Predictions of a model fitted to DFT for known or invented materials.

According to ML-HSE06, ZnTiSiO$_5$ (Pc, no. 7) has a high-frequency dielectric constant ε$_∞$ of 3.66.